{"formula": "Bi3 Ir1 Zr5 (10-10)", "sg": "P6_3/mcm, #193", "xc": "ML-r2SCAN+rVV10", "work function [eV]": 4.04}
{"formula": "Cd2 Ru1 Sb1 (210)", "sg": "P4_2/mnm, #136", "xc": "ML-DFT (r2SCAN)", "work function [eV]": 4.24}
{"formula": "Na1 Sn1 (102)", "sg": "P4_2/mmc, #131", "xc": "ML-DFT (r2SCAN)", "work function [eV]": 3.00}
{"formula": "N1 Ti1 Zr2 (10-10)", "sg": "P6_3/mmc, #194", "xc": "ML-DFT (r2SCAN)", "work function [eV]": 3.68}
{"formula": "Al8 Ta6 Zn1 (10-10)", "sg": "R-3, #148", "xc": "ML-DFT (r2SCAN)", "work function [eV]": 4.31}
{"formula": "B1 V2 (001)", "sg": "I4/mcm, #140", "xc": "ML-DFT (r2SCAN)", "work function [eV]": 5.05}
{"formula": "Pd2 Sc3 Y1 (121)", "sg": "Pmc2_1, #26", "xc": "ML-DFT (r2SCAN)", "work function [eV]": 3.38}
{"formula": "Mg6 N5 (001)", "sg": "C2/m, #12", "xc": "ML-DFT (r2SCAN)", "work function [eV]": 3.60}